# Machine-learning estimates for known or invented materials (not first-principles results)

Within ML-r²SCAN, Al and Mg on each other's sites in magnesium aluminate in P2_1/m (charge: 0) is found to have an energy cost of swapping two nearby atoms of 2.34 eV.

CaZn2F6 in P-31m was studied in ML-r²SCAN, where its optical dielectric constant equals 2.22.

Mg14SnSe16 in I4/mmm was studied in ML-r2SCAN+rVV10, where its static dielectric constant equals 18.9.

Zn(0001) on In2O3(110) (bixbyite structure) was studied in ML-r2SCAN+rVV10 (remark: this method failed a lab check), where its interfacial work of separation equals 1.19 J m⁻².

Within ML-r2SCAN, from the Fermi surface, Mg15AlCu2Ag3 in Amm2 is found to have an average unscreened plasma frequency of 5.38 eV.

Within ML-r²SCAN, the amorphous Al2O3/Nb3Ta interface, interfacial oxygen 4.5 nm⁻² (remark: a learned potential made the glass) is found to have a work of separation with slabs frozen at the interface geometry of 2.44 J m⁻².

amorphous Ir82Si18 oxide was studied in ML-r2SCAN+rVV10 (remark: a learned potential made the glass), where its volumetric mass density equals 7.25 g cm⁻³.

YPt2Rh(100) surface in Fm-3m was studied in ML-r²SCAN, where its E_surf equals 1.68 J m⁻².

SeSnS3 in Cc was studied in ML-r2SCAN+rVV10 (remark: without LO-TO splitting), where its highest phonon wavenumber at q = 0 (without LO–TO splitting) equals 408 cm-1.

Within ML-r2SCAN+rVV10 with HSE06 band edges, a film of SrGa4O7(001) on BaSnO3(110), fit 2 is found to have a valence band discontinuity ΔEv (positive if higher in SrGa4O7) of 0.03 eV.

Mn2In19Rh6Se34 in I-4 was studied in ML-r2SCAN+rVV10, where its modulus of elasticity in shear equals 18.0 GPa.

a film of Pb2OClF(001) on BaMg2P2(10-11) was studied in ML-r2SCAN+rVV10 with HSE06 band edges, where its valence band discontinuity ΔEv (positive if higher in Pb2OClF) equals -2.51 eV.

Within ML-HSE06, CaZr4NbGa4S7 in C222 is found to have an estimated band gap Eg of 0.00 eV.

Within ML-r2SCAN+rVV10 with HSE06 band edges, Au(111)/Li2CO3(001) (zabuyelite type) is found to have a Schottky barrier to the conduction band of 4.66 eV.

Within ML-r2SCAN and r2SCAN+rVV10, zinc chloride in Ibam is found to have an optical dielectric constant of 2.85.

beryllium sulfide in F-43m was studied in ML-r2SCAN, quasi-harmonic to first order, where its mean linear thermal expansion coefficient at 300 K from r2SCAN equals 6.6 ×10⁻⁶ K⁻¹.

La2CrO6(0001) surface in P-3c1 was studied in ML-r²SCAN, where its E_vac − E_VBM equals 6.15 eV.

Within an ML model of an optimally tuned hybrid with spin-orbit coupling, ZnB2SnO6 in Ama2 is found to have an estimated band gap Eg of 5.92 eV.

Within ML-r2SCAN with hybrid band edges, the 1L WSe2–amorphous Ti0.6Y0.4O1.8 interface (remark: a learned potential made the glass; this method failed a lab check) is found to have a ΔEc (barrier for electrons) of 0.81 eV.

Al0.62Si0.23Y0.15O1.615 glass was studied in ML-r²SCAN (remark: a learned potential made the glass), where its ΔEf equals -3.18 eV/atom.

Within ML-r2SCAN+rVV10, amorphous La40Se60 (remark: a learned potential made the glass) is found to have a Young's modulus of 45.3 GPa.

Within ML-r²SCAN, Ag4Hg2Ge4Te3S7 in Pnma is found to have an ε_elec from r2SCAN of 8.6.

Mg3CuH7 in P-1 was studied in ML-r²SCAN, where its static dielectric constant equals 13.1.

the Cu(100)–1L WS2 interface was studied in ML-r2SCAN+rVV10 with HSE06 band edges (remark: this method failed a lab check), where its Schottky barrier to the conduction band equals 0.64 eV.